Estimates for ideal, clean interfaces

Task: estimate the ML-r2SCAN+rVV10 result for the ZrSiO₄(101) (zircon structure)–Al(111) interface (remark: this method failed a lab check: a work of adhesion's change between two substrates).
Answer: work of separation 1.15 J/m²